## MgCdTe<sub>2</sub> in P3m1, magnesium vacancy (V<sub>Mg</sub>), defect formation energy minimized over growth conditions
ML-r2SCAN+rVV10 with HSE06 band edges results
remark: further charges may be stable
energy of defect formation with the Fermi level at the gap centre: 1.3 eV

## BaSnO<sub>3</sub>/Ba<sub>0.5</sub>Ca<sub>0.5</sub>Zr<sub>0.25</sub>Hf<sub>0.75</sub>O<sub>3</sub> heterojunction, coherently strained to (001)-oriented SrZr<sub>0.75</sub>Sn<sub>0.25</sub>O<sub>3</sub>
an ML model of a dielectric-dependent hybrid + spin-orbit coupling results
remark: this method failed a lab check
valence band offset (BaSnO<sub>3</sub> relative to Ba<sub>0.5</sub>Ca<sub>0.5</sub>Zr<sub>0.25</sub>Hf<sub>0.75</sub>O<sub>3</sub>): -0.1 eV

## Sn<sub>3</sub>GeS<sub>4</sub> in Pm
ML-r2SCAN+rVV10 results
remark: without LO-TO splitting
ω<sub>max</sub>(Γ): 305 cm^-1

## Cs<sub>2</sub>SrSnO<sub>3</sub> in P-1, 300 K
ML-r2SCAN results
isotopically pure κ<sub>ph</sub>: 0.8 W m⁻¹ K⁻¹